Machine-learning estimates, not calculations

NdAlO3 (01-12) with a PrH2 (110) overlayer by ML-estimated r2SCAN+rVV10 (remark: this method failed a lab check: work of separation) => work of separation 1.51 J/m²